Machine-learning estimates, not calculations

| crystal | theory | remark | W_sep [J m-2] |
|---|---|---|---|
| Ta(110)/MoC(10−11) interface | surrogate r²SCAN+rVV10 | this method has passed no lab check, and failed one on pairs that react | 5.15 |
| R-3 Mo3Te4(11-20) on Fm-3m Pt(111) | surrogate r²SCAN+rVV10 | - | 2.05 |
| P-31c Ti3O(10-10)/I4/mcm V5Si3(101) junction | surrogate r²SCAN+rVV10 | - | 4.35 |
| Ga(010)/WO3(−101) interface | surrogate r²SCAN+rVV10 | this method failed a lab check: a work of adhesion's change between two substrates | 0.89 |
| P-62m Pd2Ge(11-21)/P4_2/mnm TiO2(100) junction | surrogate r²SCAN+rVV10 | this method failed a lab check: work of separation | 0.74 |
| Fm-3m AcH2(111)/Fm-3m TiC(100) junction | surrogate r²SCAN+rVV10 | - | 1.63 |
| R-3m KLaO2(10-14) on R-3m KSmS2(10-14) | surrogate r²SCAN+rVV10 | - | 0.58 |
| Pm-3m ThRh3(111)/I4/mmm In(001) junction | surrogate r²SCAN+rVV10 | - | 2.87 |
| Pm-3m PrHg(111)/P6_3/mmc Ti2InN(0001) junction | surrogate r²SCAN+rVV10 | - | 2.78 |
| Al(001)/BeAl2O4(100) interface | surrogate r²SCAN+rVV10 | this method failed a lab check: a work of adhesion's change between two substrates | 1.65 |
| C2/m NbSb2(10-1)/P4_12_12 TeO2(100) junction | surrogate r²SCAN+rVV10 | this method failed a lab check: work of separation | 0.36 |
| I-42m Cu2CdGeTe4(001)/I-42d CuInTe2(001) junction | surrogate r²SCAN+rVV10 | - | 0.65 |
| Fm-3m InTe(100)/Fm-3m Al(111) junction | surrogate r²SCAN+rVV10 | - | 0.84 |
| Fm-3m Co2MnGe(110)/Cmcm ZrGe2(010) junction | surrogate r²SCAN+rVV10 | - | 3.36 |
| P6/mmm MgB2(10-11)/Fd-3m C(110) junction | surrogate r²SCAN+rVV10 | this method failed a lab check: work of separation | 3.35 |
| P6/mmm AlB2(10-11)/R3m Sb2TeSe2(0001) junction | surrogate r²SCAN+rVV10 | this method failed a lab check: work of separation | 0.39 |